1. Li4 Nb4 O25 Ti5 Y2 (space group P1): ML-r2SCAN bulk modulus 143 GPa
2. La8 Ni1 Pd2 (space group C2/m): ML-r2SCAN bulk modulus 33.8 GPa
3. Pt1 S2 Se7 Sn4 (space group Pnma): ML-r²SCAN+rVV10 bulk modulus 31.3 GPa
4. IrSe2 (space group P41212): ML-r2SCAN bulk modulus 116 GPa
5. Hf6 Ta23 (space group Fm3̄m): ML-r2SCAN bulk modulus 173 GPa
6. Mg1 N6 W2 Zr3 (space group C2/m): ML-PBEsol bulk modulus 276 GPa
7. Al1 Pa1 Pt2 (space group P6₃/mmc): ML-r2SCAN bulk modulus 173 GPa
8. CaHgTi2S6 (space group R3): ML-r2SCAN bulk modulus 72 GPa
9. Mo(ClO3)2 (space group Pa-3): ML-r²SCAN+U bulk modulus 25.0 GPa
10. S16 Si7 Zn4 (space group R3̄m): ML-r²SCAN+rVV10 bulk modulus 41.4 GPa
11. Mg9Sb2Mo3N14 (space group P-421m): ML-r2SCAN bulk modulus 108 GPa
12. ZrNbAl (space group Pmm2): ML-r2SCAN bulk modulus 129 GPa
13. HoMnFeGeC (space group C2/m): ML-r2SCAN bulk modulus 116 GPa
14. Sr2CoTeO6 (space group Pmm2): ML-r²SCAN+U bulk modulus 131 GPa
15. B7 I1 N1 O12 V3 (space group I4̄c2): ML-r2SCAN bulk modulus 168 GPa
16. Hf2 Mo1 Ru3 Sc7 (space group Amm2): ML-r2SCAN bulk modulus 99 GPa
17. Fe3 Ir4 Re2 Ru3 (space group Amm2): ML-r2SCAN bulk modulus 299 GPa
18. In1 La9 O3 Sc2 (space group P4/mbm): ML-r2SCAN bulk modulus 58 GPa
19. TaMnGaAu (space group P-4m2): ML-r2SCAN bulk modulus 145 GPa
20. Nb3 O7 (space group I4/mmm): ML-r2SCAN bulk modulus 190 GPa
21. O6 Sr2 W1 Zr1 (space group P2₁/c): ML-r²SCAN+U bulk modulus 169 GPa
22. Sc2SrTe (space group R-3m): ML-r2SCAN bulk modulus 37.0 GPa
23. P1 Rb4 S3 Sn2 (space group P3̄): ML-r²SCAN+rVV10 bulk modulus 21.2 GPa
24. Cu2 Hf1 Sc1 (space group R3̄m): ML-r2SCAN bulk modulus 113 GPa
25. Au1 C4 N4 Ni1 (space group Cmcm): ML-r²SCAN+rVV10 bulk modulus 27.9 GPa
26. Ca1 Co1 Hf1 O12 P3 (space group R3c): ML-r²SCAN+U bulk modulus 126 GPa
27. Be1 I2 O6 (space group R3̄m): ML-r²SCAN+rVV10 bulk modulus 40.3 GPa
28. Cu1 Tm6 Zn2 (space group Immm): ML-PBEsol bulk modulus 61 GPa
29. Sr2Sn3S8 (space group C2/m): ML-r²SCAN+rVV10 bulk modulus 55 GPa
30. Nb4 Ti1 Zr1 (space group C2/m): ML-r2SCAN bulk modulus 141 GPa
31. P3 Sc1 Sr3 (space group Pnma): ML-r²SCAN+rVV10 bulk modulus 47.0 GPa
32. LaVO₄ (lanthanum vanadate) (space group I4₁/a): ML-r2SCAN bulk modulus 132 GPa